Estimated by a model fitted to DFT

1. I4/mmm Ba2ZnN2(001) on R-3m Cs2O(0001): ML-r2SCAN+rVV10 work of separation W_sep 0.24 J/m²
2. P21/m Ta2Se3(10-1) on P4/mcc NbTe4(100): ML-r2SCAN+rVV10 work of separation W_sep 0.36 J/m²
3. Pmn21 WTe2(001) on R-3m NiBr2(0001): ML-r2SCAN+rVV10 (remark: this method failed a lab check: work of separation) work of separation W_sep 0.27 J/m²
4. P4/mbm Nb3B2(100) on P63/mmc VP(10-10): ML-r2SCAN+rVV10 work of separation W_sep 5.42 J/m²
5. Nb21S8 (100)/CdCl2 (0001) interface: ML-r2SCAN+rVV10 (remark: this method failed a lab check: work of separation) work of separation W_sep 0.51 J/m²
6. MgCu2 (100)/CoPt (100) interface: ML-r2SCAN+rVV10 work of separation W_sep 3.49 J/m²
7. YScO3 (001)/AlAs (110) interface: ML-r2SCAN+rVV10 work of separation W_sep 2.04 J/m²
8. ScB12 (111)/Mg2Ge (111) interface: ML-r2SCAN+rVV10 (remark: this method failed a lab check: work of separation) work of separation W_sep 1.85 J/m²
9. Fm-3m HfN(100) on Cmcm TiSi2(021): ML-r2SCAN+rVV10 work of separation W_sep 2.25 J/m²
10. CuAu3 (111)/Rb2P3 (001) interface: ML-r2SCAN+rVV10 (remark: this method failed a lab check: work of separation) work of separation W_sep 0.61 J/m²
11. Pnma Ni2Ge(101) on P21/m Ir4Si5(001): ML-r2SCAN+rVV10 work of separation W_sep 3.62 J/m²
12. ZrSi2 (010)/SnS2 (0001) interface: ML-r2SCAN+rVV10 (remark: this method failed a lab check: work of separation) work of separation W_sep 2.09 J/m²